Estimates, from a fitted model

# ML-estimated coefficient of thermal conductivity [W/(m K)]; ML-estimated bulk modulus [GPa]; ML-estimated formation enthalpy [eV/at.]; ML-estimated highest phonon frequency [cm⁻¹]; ML-estimated atomic volume Ω [Å³]
KLaMn2O6 (space group R-3c): 3.42 159 -2.5 719 11.31
In2WO6: 10.2 184 -2.0 861 12.09
Zn0.25Cd0.75O: 5.1 149 -1.4 419 12.43
LaY2Se3BiO3: 1.40 72 -2.5 483 20.7
Pb0.19Sn0.81S0.92: 0.63 36.6 -0.49 274 24.9
Rb2HLaBr6: 0.53 14.3 -1.9 589 34.9
TlRhI3Br: 0.478 17.4 -0.50 213 34.0
Ag3SbS4: 0.487 41.0 -0.17 359 23.6
Sn2Te6Pt3: 1.61 61 -0.40 181 25.6
La2GaAgTe2Se3: 0.63 53 -1.4 229 27.3
Ba2EuTaO6: 3.05 132 -3.4 755 15.36
Ge3V2: 3.74 134 -0.22 321 14.75
Sr3Li2Br2Cl6: 0.89 31.3 -2.6 268 25.6
TbAs3: 6.8 70 -0.80 235 21.5
Ta4GeSe4: 1.79 67 -0.71 272 21.3
Cu4Li7S8: 5.3 48.2 -0.9 481 15.93
Cr1.63CuSn0.37S4: 1.74 89 -0.76 387 17.65
NdMo6Fe8: 7.3 197 0.00 323 14.11
ZrH5Ga5Br3: 2.02 19.5 -0.55 1740 19.48
copper zirconate (CuZrO3) (space group #167): 4.50 156 -2.6 716 11.28
TlCl0.9I0.1: 0.377 22.1 -1.0 82.6 30.3
Sc4.25Cu0.75O7: 5.7 171 -3.5 718 11.36
Cs3Gd6Sb2Cl3: 0.89 30.7 -1.3 200 33.7
ZrNiAs: 8.3 150 -1.0 285 15.24